Neural-network predictions for real and hypothetical materials:

crystal  space group  system  method  result
Sr2Bi2O5  P2_1/m  (100) surface plane  an ML model of the study of adsorption in HSE06+D4 (starting from r²SCAN's structures)  H adsorption energy (HSE06+D4) 0.6 eV
Mg2FeF6  P4_2/mnm  (110) surface plane  an ML model of the study of adsorption in HSE06+D4 (starting from r²SCAN+rVV10's structures)  O adsorption energy (HSE06+D4) 1.2 eV
Ce4Co2In5  Pbam  (100) surface plane  ML-RPBE  RPBE adsorption energy of N -1.6 eV
Gd3NiScO7  P6_3  (11-20) surface plane  ML-RPBE  RPBE adsorption energy of H 0.0 eV
CaCu2Sn2  I4/mmm  (112) surface plane  ML-RPBE  RPBE adsorption energy of H 0.0 eV
O4Co3  R-3m  (11-20) surface  ML-r2SCAN  DFT-r2SCAN adsorption energy of atomic nitrogen 1.0 eV
Ru5Al3  Cmmm  (021) surface plane  ML-RPBE  COOH adsorption energy (RPBE) -1.0 eV
Ta5Te4  I4/m  (310) surface plane  an ML model of the study of adsorption in HSE06+D4 (starting from r²SCAN's structures)  N adsorption energy (HSE06+D4) -0.8 eV
SrAu2Y3  C2/m  (001) surface  an ML model of the study of adsorption in HSE06 (starting from r²SCAN's structures)  energy of chlorine adsorption with the Heyd–Scuseria–Ernzerhof (HSE06) functional -3.1 eV
SnGeS2  Pm  (010) surface plane  an ML model of the study of adsorption in HSE06 (starting from r²SCAN+rVV10's structures)  energy of sulfur adsorption with the Heyd–Scuseria–Ernzerhof (HSE06) functional 0.6 eV
AuIn  P4/mmm  (103) surface  ML-r2SCAN  ΔE_ads(OH) at the r²SCAN level -0.1 eV
BaHf2CuP4  Cmcm  (001) surface plane  ML-r2SCAN  DFT-r2SCAN adsorption energy of atomic hydrogen -0.3 eV